Estimates for ideal, clean interfaces

Compound	Functional	Remark	Work of separation [J/m2]
CrB-type TaB (001)/hexagonal BaAgSb (0001) stack	ML-estimated r2SCAN+rVV10	this method failed a lab check: work of separation	0.9
hexagonal Ru (0001)/orthorhombic Rh2O3 (010) stack	ML-estimated r2SCAN+rVV10	this method failed a lab check: work of separation	3.6